Output of a DFT surrogate for possibly hypothetical materials

| Crystal | Space group | Case | Method | Remark | Result |
|---|---|---|---|---|---|
| intermetallic LaCuBi (10-12) | P6_3/mmc, No. 194 | - | ML-r2SCAN+rVV10 | - | surface energy per unit area 0.96 J/m^2 |
| Fm-3m BaF2(111) on P21/m HfS3(001) | - | - | ML-r2SCAN+rVV10 with HSE06 band edges | - | VBO (film − the substrate) -2.47 eV |
| GaN/a-Hf0.7Ho0.3O1.85 interface | - | - | ML-r2SCAN with hybrid band edges | a learned potential made the glass; this method failed a lab check; 4f levels left out | conduction band offset (CBO, the insulator minus the semiconductor) 1.79 eV |
| film of Sn(100) [I4_1/amd] on RbLuO2(0001) [R-3m] | - | - | ML-r2SCAN+rVV10 | this method failed a lab check | W_sep 0.38 J/m^2 |
| Cs3LiMg6Ga2O11 | P-1, No. 2 | - | ML-r2SCAN, quasi-harmonic to first order | - | αV/3 at room temperature (r2SCAN) 12.0 10⁻⁶/K |
| zirconium silver nitride (Zr4AgN3) | P6_3/mmc, No. 194 | Ag_Zr + Zr_Ag antisite pair, charge: 0 | ML-r2SCAN | - | swap energy ΔE_swap for two nearby atoms 2.97 eV |
| amorphous (SiO2)0.67(MgO)0.33 | - | - | an ML model of a learned potential | - | volumetric mass density 2.42 g cm⁻³ |
| GaN/a-ZnTiO3 interface | - | - | ML-r2SCAN with hybrid band edges | a learned potential made the glass; this method failed a lab check | conduction band offset (CBO, the insulator minus the semiconductor) 0.96 eV |
| W(110) on top of Zr-terminated orthorhombic perovskite-structured CaZrO3(010) | - | - | ML-r2SCAN+rVV10 with HSE06 band edges | - | n-SBH 1.89 eV |
| lead chromium niobium oxide (PbCrNbO6) | P312, No. 149 | - | ML-HSE06 | - | predicted E_gap 1.97 eV |
| film of C(110) [Fd-3m] on HgCdTe2(100) [P-4m2] [zincblende (110)], fit 4 | - | - | ML-r2SCAN+rVV10 | this method failed a lab check | W_sep 1.36 J/m^2 |
| P-3m1 SnSe2(0001) on Fm-3m GeTe(100) | - | - | ML-r2SCAN+rVV10 with HSE06 band edges | - | VBO (film − the substrate) -1.34 eV |
| Ba0.5Sr0.5Hf0.25Ge0.75O3/Sr0.5Pb0.5Sn0.25Ti0.75O3 grown on SrTiO3(001) | - | - | an ML model of a dielectric-dependent hybrid+SOC | this method failed a lab check | CBO (second layer − the first layer) -0.50 eV |
| strontium aluminum oxide (Sr2Al2O5) | Ima2, No. 46 | terbium atom occupying an aluminum lattice site | an ML model of the study of a defect (r2SCAN, against HSE06's band edges, with one trapped carrier's self-interaction removed) | further charges may be stable | mid-gap defect formation energy in the most favourable chemical-potential limit 0.98 eV |
| yttrium magnesium bismuth oxide (YMgBiO4) | Pmn2_1, No. 31 | interstitial oxygen diffusion, ion charge: -2, path: the easiest | ML-HSE06 on a learned potential's paths | - | activation barrier for hopping 0.96 eV |
| thallium hafnium tin telluride (Tl2HfSnTe4) | P2/c, No. 13 | (011) surface | ML-r2SCAN+rVV10 | - | surface energy per unit area 0.33 J/m^2 |
| film of HgCdTe2(100) [P-4m2] [zincblende (110)] on PbZrO3(001) [Pbam] | - | - | ML-r2SCAN+rVV10 | this method failed a lab check | W_sep 0.52 J/m^2 |
| Pb3TeO6 | Pmmm | Pb migration by the vacancy mechanism, charge: 2, path: the easiest | ML-HSE06 on a learned potential's paths | - | activation barrier for hopping 1.31 eV |
| Au5Sn on 6H-SiC(0001) | - | - | ML-r2SCAN with HSE06 band edges | this method failed a lab check | n-SBH 1.26 eV |
| palladium platinum antimonide (PdPt3Sb8) | R-3, No. 148 | - | ML-r2SCAN | - | free-carrier plasma frequency 2.29 eV |
| amorphous Ge12In4Ga9Te75 | - | - | ML-r2SCAN with HSE06's shift | a learned potential made the glass; this method failed a lab check | predicted optical band gap (Tauc) 0.64 eV |
| Ba2NF(01-12) [R-3m] grown on SnSe2(0001) [P-3m1] | - | - | ML-r2SCAN+rVV10 with HSE06 band edges | - | VBO (film − the substrate) 0.56 eV |
| lanthanum bismuth oxide (La3BiO6) | I2_13, No. 199 | (110) surface, from the bulk band edges | ML-HSE06 | - | IP 4.77 eV |
| BaCaTiGeO6 | Pc, No. 7 | - | ML-HSE06 | - | predicted E_gap 4.25 eV |
| amorphous Si71La18B11 oxynitride with 50% N | - | - | ML-r2SCAN+rVV10 | a learned potential made the glass | volumetric mass density 3.53 g cm⁻³ |
| Na(110) on top of TiO2(001) (anatase type) | - | - | ML-r2SCAN+rVV10 | this method failed a lab check | W_sep 1.29 J/m^2 |
| In0.625Ga0.375As0.5P0.5/In0.1875Ga0.8125As0.3125P0.375Sb0.3125 grown on In0.5Al0.5As0.3125P0.6875(110) | - | - | ML-HSE06+SOC | this method failed a lab check | VBO (first layer − the second layer) -0.38 eV |
| Na3LuScTaO7 | P2_1, No. 4 | - | ML-r2SCAN+rVV10, averaged at 300 K | - | ⟨mh*⟩ 3.6 m_0 |
| C16H28Br2O10PtS4 | P-1, No. 2 | - | ML-HSE06 | - | predicted E_gap 2.87 eV |
| Hg8Cd7GeSe8S8 | Cm, No. 8 | - | ML-HSEsol | - | predicted E_gap 0.40 eV |
| Os4AlSi3 | Im-3m | (110) surface | an ML model of the study of adsorption in HSE06 (starting from r2SCAN's structures) | - | CH3 adsorption energy (HSE06) 0.43 eV |
| film of Zr2N2S(0001) [P6_3/mmc] on MgAl2C2(10-11) [P-3m1] | - | - | ML-r2SCAN+rVV10 | this method failed a lab check | W_sep 1.32 J/m^2 |